compound & symmetry & case & functional & remark & result \\
\hline
amorphous silicon tantalum oxynitride (Si$_{0.7}$Ta$_{0.3}$O$_{1.902}$N$_{0.165}$) & - & - & ML-r2SCAN meta-GGA & a learned potential made the glass & predicted gap with tail states 3.12 eV \\
amorphous hafnium aluminum oxynitride (Hf$_{0.65}$Al$_{0.35}$O$_{1.111}$N$_{0.476}$) & - & - & ML-r2SCAN meta-GGA & a learned potential made the glass & static dielectric constant 18.2 \\
a-Hf$_{0.55}$Mg$_{0.45}$O$_x$ & - & - & ML-r2SCAN meta-GGA & a learned potential made the glass & static dielectric constant 16.0 \\
monoclinic BiAlGeO$_5$ & C2/c, monoclinic & - & ML-HSE06 hybrid DFT & - & predicted band gap 3.79 eV \\
hexagonal SrZn$_5$ & P6/mmm, hexagonal & (0001) surface & ML-r2SCAN+rVV10 & - & work function 3.89 eV \\
NiAl(110) contact on Si$_2$CN$_4$(100) & - & - & ML-r2SCAN+rVV10 with HSE06 band edges & this method failed a lab check & electron barrier 3.22 eV \\
Sn(100)/hexagonal BN(0001) interface, lattice match 2 & - & - & ML-r2SCAN+rVV10 & this method failed a lab check & work of separation 0.34 J/m² \\
cubic Sr$_2$YSi$_3$Ni$_3$ & P2$_1$3, cubic & - & ML-r2SCAN meta-GGA & - & resistivity at 300 K 48 μΩ cm \\